README: all listed values are machine-learned estimates of what the stated method would give and should not be cited as calculations or measurements. Some random noise has been added.

What does ML-predicted HSE06 give for the pair stabilization energy (energy saved by combining two neutral defects into a neutral complex) of the 1NN complex of Ca substituting for Ge with substitutional W on the Si site in SiGe, ordered as zinc blende (the real alloy is random)? 2.8 eV.
Density functional theory with ML-predicted r2SCAN+rVV10 puts the relaxed interfacial work of separation for the Au(111)/Ni2Si(210) (Co2Si structure) interface with 5.6 atoms/nm² of Cl (remark: this method has passed no lab check, and failed one on pairs that react) at 0.4 J/m2.
If ML-predicted HSE06 is used for an interstitial Zr atom immediately neighbouring a single Sb atom replacing C in diamond, the resulting neutral-pair binding energy is 1.83 eV.
Entry for P at a site normally held by Ge at the interface of Ru on Ge(001) (remark: an idealized interface): ML-predicted r2SCAN energy of segregation (dopant at the optimal interface site minus dopant in the semiconductor) = -1.6 eV.
Turning to an interface holding C at 3.5 atoms per nm² between In(101) and sinoite-type Si2N2O(010) (remark: not checked against measurements), the ML-predicted r2SCAN relaxed work of separation amounts to about 1.2 J/m².
For the Pt_i defect paired with one vanadium atom in an interstitial position at nearest-neighbour distance in Al2O3 (R-3c), the neutral binding energy (referenced to the two isolated neutral defects, positive if pairing is favoured) at the ML-predicted HSE06 level of theory is about 1.8 eV.
ML-predicted r2SCAN relaxed separation work (lower of the values for leaving the impurity on the film or on the substrate) for the Cd(0001)/LiTaO3(11-20) (lithium niobate structure) boundary decorated with C at a coverage of 1/4 ML (remark: not checked against measurements): about 0.0 J/m2.
What does ML-predicted HSE06 give for the binding energy (neutral pair relative to its separate neutral parts, positive if bound) of a single Sc atom replacing Ge adjacent to the Bi_Ge substitutional defect in SiGe? 1.1 eV.
With ML-predicted HSE06, the binding energy (cost of moving the two defects far apart, all species neutral) for the 1NN complex of one Bi atom in place of a host Si atom with a single Sn atom replacing Si in SiGe is about 0.31 eV.
The ML-predicted r2SCAN number for the relaxed separation energy per unit area of the Sr(001)/rock salt-type TiC(001) interface with 6.2e14 Ti atoms per square centimetre (remark: not checked against measurements) is 1.4 J/m².
Based on ML-predicted r2SCAN, the solute segregation energy (energy with the dopant at its preferred interface site less that with it in the semiconductor) for an extra Ta atom between lattice sites placed at the Ta2B-on-Si(001) interface (remark: an idealized interface) is estimated at -2.4 eV.
With the ML-predicted r2SCAN functional, the dopant segregation energy for amorphous SnO2 on Si(001) with the Ru interstitial at the interface (remark: an idealized interface; a learned potential made the glass) works out to -0.2 eV.
Method: ML-predicted r2SCAN; property: minimum segregation energy (interface minus semiconductor interior, at the most favourable site); structure: the Pd_i defect at the junction of Au and Si(110) (remark: an idealized interface); value: -0.9 eV.
We report the ML-predicted HSE06 full dissociation energy (cost of separating the cluster into a vacancy and individual dopants, all neutral) for a vacancy with two In and two N on neighbouring lattice sites in Ge (Fd-3m) as 5.1 eV.
As for Zn substituting for Si at the interface that Si(110) forms with ZrC (remark: an idealized interface), the segregation energy (final minus initial energy as the dopant leaves the semiconductor interior for the best interface site) with ML-predicted r2SCAN comes out at -1.54 eV.
The ML-predicted HSE06 functional places the binding energy (energy released when two neutral defects form a neutral pair) for monoclinic ZrO2 with the V_O defect sitting right next to the As-on-Zr substitution at 1.85 eV.
ML-predicted HSE06 puts the pair binding strength (energy by which the neutral pair lies below its separate neutral constituents) for a single C atom replacing Al directly beside Ti occupying one Al site in Al2O3 (R-3c) at 1.0 eV.
ML-predicted r2SCAN work of separation for a layer of Ir(001) on a substrate of Fe2P-type Pd2Si(10-11) with 6.3e14 Mg atoms per square centimetre sandwiched between them (remark: not checked against measurements): 2.61 J/m².
